ML-HSE06 + spin-orbit coupling predicts that the In0.375Ga0.625As0.8125Sb0.1875/GaAs heterojunction on a (110) GaAs substrate (remark: this method failed a lab check) has an E_c(GaAs) - E_c(In0.375Ga0.625As0.8125Sb0.1875) of 0.22 eV.
ML-HSE06 + spin-orbit coupling gives the AlAsP (56.25% P)/In0.1875Al0.125Ga0.6875As0.0625P0.9375 heterojunction on a (001) Al0.8125Ga0.1875P substrate (remark: this method failed a lab check) an E_c(In0.1875Al0.125Ga0.6875As0.0625P0.9375) - E_c(AlAs0.4375P0.5625) of 0.44 eV.
ML-HSE06 + spin-orbit coupling predicts that the CdSeTe (6.25% Te)/InAsSb (6.25% Sb) heterojunction on a (001) AlP0.0625Sb0.9375 substrate (remark: this method failed a lab check) has an E_c(InAs0.9375Sb0.0625) - E_c(CdSe0.9375Te0.0625) of -0.33 eV.
ML-HSE06 + spin-orbit coupling predicts that the InAlAs (37.5% In)/In0.125Al0.5625Ga0.3125P heterojunction on a (001) GaAs substrate (remark: this method failed a lab check) has an E_c(In0.125Al0.5625Ga0.3125P) - E_c(In0.375Al0.625As) of -0.29 eV.
ML-HSE06 + spin-orbit coupling gives GaAs0.25Sb0.75/In0.875Al0.125As0.1875P0.8125 on AlAs(001) (remark: this method failed a lab check) an E_c(In0.875Al0.125As0.1875P0.8125) - E_c(GaAs0.25Sb0.75) of -0.24 eV.
ML-HSE06 + spin-orbit coupling gives GaAs0.125P0.875/Al0.1875Ga0.8125As on GaP(001) (remark: this method failed a lab check) an E_c(Al0.1875Ga0.8125As) - E_c(GaAs0.125P0.875) of -0.09 eV.
ML-HSE06 + spin-orbit coupling gives the In0.6875Al0.25Ga0.0625P/InP heterojunction on a (110) InAs substrate (remark: this method failed a lab check) an E_c(InP) - E_c(In0.6875Al0.25Ga0.0625P) of -0.17 eV.
ML-HSE06 + spin-orbit coupling predicts that the GaAs/Hg0.25Zn0.75S0.125Se0.875 heterojunction on a (001) GaAs substrate (remark: this method failed a lab check) has an E_c(Hg0.25Zn0.75S0.125Se0.875) - E_c(GaAs) of -0.40 eV.